ML estimates for possibly hypothetical materials (not simulated directly):

When BaV2O2Cl8 in P-1 is calculated with ML-r2SCAN+rVV10 and r2SCAN, the hole Fröhlich coupling constant is 6.2. We ran ML-DFT-r2SCAN on W<sub>3</sub>SiN<sub>6</sub> in P3 and found that its density of states at the Fermi energy is 0.0556 per eV per atom. When In on the Cu site in Cu<sub>2</sub>InAlSe<sub>4</sub> in I-4 is calculated with ML-DFT-HSE06 (remark: further charges may be stable), the (0/+) CTL below the CBM is 0.22 eV. When Cu<sub>2</sub>Mg<sub>3</sub> in Immm is calculated with ML-DFT-r2SCAN, the average volume per atom is 16.8 Å^3/atom. We ran ML-DFT-r2SCAN on PdCoCu<sub>2</sub> in P4/nmm and found that its density of states at the Fermi energy is 0.518 per eV per atom. We ran ML-DFT-r2SCAN on Mg<sub>2</sub>AlTaO<sub>6</sub> in R3 and found that its electron polaron binding energy is 359 meV. When a Cu<sub>3</sub>Ge<sub>5</sub>P<sub>6</sub>(110) slab in I-43m is calculated with ML-r2SCAN+rVV10, the estimated electronic band gap of the surface is 0.14 eV. When Y<sub>2</sub>ScAlV<sub>2</sub>O<sub>11</sub> in R-3 is calculated with ML-r2SCAN+U, the average phonon frequency ⟨ω⟩ is 392 cm-1. We ran ML-r2SCAN+rVV10 with HSE06 band edges on interstitial Se in MgZnSe<sub>2</sub> in R3m (remark: further charges may be stable) and found that its (0/+) CTL below the CBM is 2.27 eV. We ran ML-DFT-HSE06 on a (100)-oriented surface of HgSc5Cr5F30 in No. 38 (from the bulk band edges) and found that its electron affinity (EA) is 5.08 eV. When PaTl<sub>2</sub>BO<sub>7</sub> in Cmcm is calculated with ML-DFT-r2SCAN, the average longitudinal optical (LO) phonon energy is 52.3 meV. When Sc<sub>2</sub>Ru<sub>2</sub>Si in Immm is calculated with ML-DFT-r2SCAN, the unscreened Drude plasma energy is 4.18 eV. We ran ML-DFT-r2SCAN on HfZr<sub>2</sub>Pd in P4mm and found that its Poisson's ratio is 0.325. When ScAu<sub>15</sub>In<sub>4</sub> in P4/mmm is calculated with ML-DFT-r2SCAN, the ħω_p (max) is 6.04 eV. We ran ML-DFT-HSE06 on Ag<sub>9</sub>Ge<sub>2</sub>O<sub>8</sub>(NO<sub>3</sub>) in P1 and found that its estimated lowest direct bandgap is 1.26 eV. When V<sub>3</sub>Co<sub>6</sub>GeAs<sub>9</sub> in P2<sub>1</sub>/m is calculated with ML-DFT-r2SCAN, the elastic constant C<sub>66</sub> is 93.6 GPa.